- F-43m CdS(100) on Cmce Bi2TeO6(010): ML-r²SCAN+rVV10 with HSE06 band edges valence offset (film less substrate) 1.03 eV
- Cd$_{4}$OS$_{3}$ (Pmn2$_{1}$), (010) face, from the bulk band edges: ML-HSE06 hybrid DFT ionization potential 6.79 eV